A fitted model's guesses for known or invented materials (not first-principles results)

- ordered P2Te1.5Se1.5 in Cm: ML-DFT (r2SCAN) E_f 0.09 eV atom⁻¹
- strontium orthovanadate in Cmcm: ML-r2SCAN+rVV10, quasi-harmonic to first order direction-averaged linear expansion coefficient α_L(300 K) computed with the r2SCAN functional 11.9 ×10⁻⁶ K⁻¹